# Values estimated by a neural network for known or invented materials (not first-principles results)

[ML-r2SCAN] cesium strontium lead fluoride Cs2SrPbF6 (Fm-3m), at 300 K: isotopically pure lattice thermal conductivity = 0.82 W/(m K)
[ML-r2SCAN+U] lanthanum iron molybdenum oxide La2Fe3MoO9 (P-1): bulk modulus = 170 GPa
[ML-r2SCAN+U] Mn2Cr6I4Br3Cl9 (Pm): hole mass = 4.5 m_e
[ML-r2SCAN+rVV10] Be4CdSe5 (P3m1): shear modulus = 37.4 GPa
[ML-r2SCAN] Nb2SiPb2Se4O17 (C2/c), (131) surface: ionization potential = 6.73 eV
[ML-r2SCAN] Nd5Pt2O12 (C2/m) (remark: without LO-TO splitting): highest zone-center phonon frequency = 647 cm⁻¹
[ML-r2SCAN+rVV10 with HSE06 band edges] rutile IrO2 (100)/tetragonal PbTiO3 (210) interface (remark: this method failed a lab check): electron barrier = 1.48 eV
[ML-HSE06] bismuth scandium vanadium oxide Bi7ScV24O72 (C2) (remark: without LO-TO splitting): highest zone-center phonon frequency = 1082 cm⁻¹
[ML-r2SCAN+rVV10] cubic TiPtGe (110) deposited on rhombohedral Sb2TeSe2 (0001) (remark: this method failed a lab check): work of separation = 1.23 J/m²
[ML-r2SCAN+rVV10 with HSE06 band edges] R-3m Sr3P2O8(0001) on P3121 AlPO4(10-10): valence offset (film less substrate) = 3.50 eV
[ML-r2SCAN] amorphous SiO2/HfO2 with an oxide layer of 50% Ga and 50% Tl, at 3.6×10¹⁴ cations/cm² (remark: a learned potential made the glass; this method failed a lab check; the HfO2 is largely crystalline): threshold shift = -0.747 V
[ML-r2SCAN] CsYSe2O6 (Pa-3): static dielectric constant = 8.9
[ML-r2SCAN] Ga4Te5S (Pmm2), at 300 K: isotopically pure lattice thermal conductivity = 3.7 W/(m K)
[ML-r2SCAN] Rh4Zn4Si (I4/mmm): bulk modulus = 189 GPa
[ML-r2SCAN] silver molybdenum oxide Ag2MoO4 (C2/m) (remark: without LO-TO splitting): highest zone-center phonon frequency = 850 cm⁻¹
[ML-r2SCAN] BaRu2ZnAl intermetallic (I-4m2): formation energy = -0.11 eV per atom
[ML-r2SCAN] palladium boride PdB (R-3m), (10-17) face: surface energy = 1.64 J/m²
[ML-r2SCAN] Zr3In on ZnSe(110): interface energy = -0.30 J/m²
[ML-r2SCAN] titanium molybdenum boride TiMo3B8 (R3m), neutral Mo vacancy defect (Vac_Mo), Mo-rich: formation energy = 1.71 eV
[ML-r2SCAN] Rb2Sc2As2O (I4/mmm): bulk modulus = 39.6 GPa
[ML-r2SCAN+rVV10] fluorite-type PtIn2 (111) deposited on β-Ta2N (11-2-1) (remark: this method failed a lab check): work of separation = 2.41 J/m²
[ML-r2SCAN] MgP2O6 (P2_1/c), (001) face: ionization potential = 8.54 eV
[ML-r2SCAN] zirconium tantalum carbide Zr4Ta9C11 (P-1): estimated band gap = 0.00 eV
[ML-r2SCAN and r2SCAN+rVV10] Mg2Ca4Sr3Se6S3 (Pnnn): static dielectric constant = 11.1